CdMgCuCl6 in #15 by ML-r2SCAN+U+rVV10 -> formation energy per atom -1.43 eV atom⁻¹
CaLu2MoO6(10-1) slab in #14, from the bulk band edges by ML-r2SCAN+U -> ionization potential 4.12 eV
BiRuTe in #14 by ML-r2SCAN+rVV10 (remark: without LO-TO splitting) -> top zone-centre optical mode 239 cm⁻¹
solid solution of technetium in tantalum at a temperature of 800 K by ML-DFT-r2SCAN -> grain boundary segregation free energy -0.18 eV
Ho3GaO6 in #36 by ML-r2SCANh (remark: without LO-TO splitting) -> top zone-centre optical mode 687 cm⁻¹
CdAu2O4 in #88 by ML-r2SCAN+rVV10 -> directionally averaged lattice thermal conductivity κl at room temperature for a monoisotopic composition (Peierls–Boltzmann equation, r2SCAN) 8.6 W m-1 K-1
Ba4As2O9 in #176 by ML-r2SCANh -> electronic dielectric constant 3.16
Sr5Mg3H16 in #2 by ML-DFT-r2SCAN -> electronic dielectric constant 3.91
ErH2/Si(001) interface by ML-r2SCAN with HSE06 band edges (remark: this method failed a lab check; 4f levels left out) -> electron injection barrier 0.07 eV
Ca7AlB4 in #18 by ML-r2SCAN, quasi-harmonic to first order -> r²SCAN orientation-averaged coefficient of linear thermal expansion at room temperature 14.9 10⁻⁶/K
Be2SnSiN4 in Pmn2_1, Re substituting for Sn by an ML model of the study of a defect (r2SCAN, against HSE06's band edges) (remark: further charges may be stable) -> ΔEf of the defect at midgap under optimal growth conditions for its formation 1.89 eV
sodium aluminate (NaAlO2) in #166 by ML-r2SCAN, averaged at 300 K, over all directions -> average hole effective mass 2.31 m_e
Zn2Cd3Si2Ag3 in #107 by ML-DFT-r2SCAN -> estimated electronic band gap 0.00 eV
InP in F-43m, Cu on In's site by an ML model of the study of a defect (r2SCAN+rVV10, against HSE06's band edges) (remark: further charges may be stable) -> ΔEf of the defect at midgap under optimal growth conditions for its formation 1.62 eV
bilayer KF(H2O)2 by ML-r2SCAN+rVV10 (remark: this method failed a lab check) -> energy per unit area required to separate the layers 0.563 J/m^2
TaSi2(10-10) [P6422]/YPt3(110) [Pm-3m] by ML-r2SCAN+rVV10 (remark: this method failed a lab check) -> work per unit area to separate the interface into two free surfaces 4.77 J/m^2
K2Ra2BaO4(20-1) slab in #12 by ML-DFT-r2SCAN -> ionization potential 2.18 eV
BL GeSb2Te4 by ML-r2SCAN+rVV10 (remark: this method failed a lab check) -> energy per unit area required to separate the layers 0.328 J/m^2
AgCdInS3 in #122, As_S by ML-DFT-HSE06 (remark: further charges may be stable) -> (+1/0) defect level above the top of the valence band 0.15 eV
Sr4Mg(CN2)4F2 in #14, V_F migration, ion charge: -1, path: the easiest by ML-HSE06 on a learned potential's paths -> diffusion energy barrier 1.84 eV
lanthanum calcium oxyborate (Ca4LaO(BO3)3) in #8, C_O by ML-DFT-HSE06 (remark: further charges may be stable) -> (0/-1) defect level above the top of the valence band 3.30 eV
MnPt2Ni8 in #12, neutral V_Ni, Ni-rich by ML-DFT-r2SCAN -> energy of formation 1.30 eV
Si0.8Ge0.2O1.71N0.19 on top of 4H-SiC by ML-r2SCAN with hybrid band edges (remark: a learned potential made the glass; this method failed a lab check) -> electron barrier height 2.06 eV
Y3As2Se in #83 by ML-DFT-r2SCAN -> formation energy per atom -1.94 eV atom⁻¹
a-Y0.47Ta0.39Si0.14O1.96 by an ML model of a learned potential -> mass per unit volume 5.90 g/cm3
LaWO4(CO3) in Iba2 by ML-r2SCAN+rVV10 -> G-modulus 27.8 GPa
KRuYb in P-6m2 by ML-r2SCAN+rVV10 -> formation energy per atom 0.16 eV atom⁻¹
Pd(001) coating on MgTiO3(0001) by ML-r2SCAN+rVV10 with HSE06 band edges -> electron injection barrier 2.52 eV
Bi(0001) coating on Al2SiO5(001) by ML-r2SCAN+rVV10 with HSE06 band edges -> electron injection barrier 3.47 eV
TbBi6B3O15 in P3 by ML-DFT-r2SCAN (remark: without LO-TO splitting) -> top zone-centre optical mode 1242 cm⁻¹
SrSnO3–KNb0.75Sb0.25O3 heterointerface, strained to KNbO3 (001) by an ML model of a dielectric-dependent hybrid + SOC (remark: this method failed a lab check) -> hole barrier from the first layer into the second layer -0.42 eV
Sc3Hf3P5 in C2/m, (13-3) surface by ML-DFT-PBEsol -> surface energy σ 1.19 J/m^2